Estimated by a model fitted to DFT

At the ML-estimated r²SCAN+rVV10 level, Bi2Te3(0001) (R-3m) covered by Cu2CdSiSe4(010) (Pmn21) shows a separation work of 0.24 J m-2. According to ML-estimated r²SCAN+rVV10, Si(110) (Fd-3m) covered by MgAl2O4(100) (Fd-3m) has a separation work of 2.37 J m-2. At the ML-estimated r²SCAN+rVV10 level, MgPSe3(0001) (R-3) covered by Ta2C(0001) (P-3m1) (remark: this method failed a lab check: work of separation) shows a separation work of 2.8 J m-2. At the ML-estimated r²SCAN+rVV10 level, BaTe(100) (Fm-3m) covered by Ta2B(001) (I4/mcm) (remark: this method failed a lab check: work of separation) shows a separation work of 1.17 J m-2. According to ML-estimated r²SCAN+rVV10, SnO2(110) (P42/mnm) covered by Ta2Se3(10-1) (P21/m) (remark: this method failed a lab check: work of separation) has a separation work of 0.62 J m-2. According to ML-estimated r²SCAN+rVV10, Os(0001) on LiCl(001) (rock salt structure) (remark: this method failed a lab check: a work of adhesion's change between two substrates) has an ideal work of separation (W_sep) of 0.44 J m-2. According to ML-estimated r²SCAN+rVV10, Fd-3m HfMo2(110) on Pm-3m Rb3AuO(110) (remark: this method failed a lab check: work of separation) has a separation work of 1.93 J m-2. According to ML-estimated r²SCAN+rVV10, Cmcm ScGe(010) on Pnma YScO3(100) (remark: this method failed a lab check: work of separation) has a separation work of 1.57 J m-2. According to ML-estimated r²SCAN+rVV10, ZnTe(111)A (F-43m) covered by SmRh(111) (Pm-3m) (remark: this method failed a lab check: work of separation) has a separation work of 1.76 J m-2. According to ML-estimated r²SCAN+rVV10, AlAs(111)A (F-43m) covered by Zr5Ge3(0001) (P63/mcm) (remark: this method failed a lab check: work of separation) has a separation work of 2.56 J m-2. According to ML-estimated r²SCAN+rVV10, Fm-3m Be2C(111) on R-3m Ba3Nb2O8(0001) has a separation work of 0.62 J m-2. At the ML-estimated r²SCAN+rVV10 level, Cmcm BaPd(010) on Pbcn AlTaO4(010) (remark: this method failed a lab check: work of separation) shows a separation work of 1.34 J m-2. At the ML-estimated r²SCAN+rVV10 level, YbSi2(10-11) (P6/mmm) covered by PtIn2(110) (Fm-3m) shows a separation work of 1.68 J m-2. At the ML-estimated r²SCAN+rVV10 level, P42/mnm ZnF2(101) on Fm-3m PbSe(110) shows a separation work of 0.48 J m-2. According to ML-estimated r²SCAN+rVV10, BaZnF4(010) (Cmc21) covered by Al2O3(100) (C2/m) has a separation work of 0.74 J m-2. According to ML-estimated r²SCAN+rVV10, LuVO4(110) (I41/amd) covered by RbBr(100) (Fm-3m) has a separation work of 0.24 J m-2. According to ML-estimated r²SCAN+rVV10, SrWO4(101) (I41/a) covered by YZn(110) (Pm-3m) (remark: this method failed a lab check: work of separation) has a separation work of 1.22 J m-2. According to ML-estimated r²SCAN+rVV10, Gd2Ti2O7(100) (Fd-3m) covered by TaMoN(001) (P4/nmm) (remark: this method failed a lab check: work of separation) has a separation work of 1.6 J m-2. According to ML-estimated r²SCAN+rVV10, F-43m CuI(111)A on F-43m AlSb(111)A has a separation work of 0.68 J m-2. According to ML-estimated r²SCAN+rVV10, Cmcm YGe(010) on I-42d ZnSnP2(110) (remark: this method failed a lab check: work of separation) has a separation work of 1.71 J m-2. At the ML-estimated r²SCAN+rVV10 level, MgCl2(0001) (P-3m1) covered by Rb2Te(111) (Fm-3m) shows a separation work of 0.17 J m-2. According to ML-estimated r²SCAN+rVV10, AlN(10-10) (P63mc) covered by ScPt(110) (Pm-3m) (remark: this method failed a lab check: work of separation) has a separation work of 2 J m-2. At the ML-estimated r²SCAN+rVV10 level, KDyS2(10-14) (R-3m) covered by Co2MnSi(110) (Fm-3m) (remark: this method failed a lab check: work of separation) shows a separation work of 1.23 J m-2. At the ML-estimated r²SCAN+rVV10 level, Pm-3m TiIr3(110) on P-3m1 Sc2C(01-11) shows a separation work of 4.07 J m-2.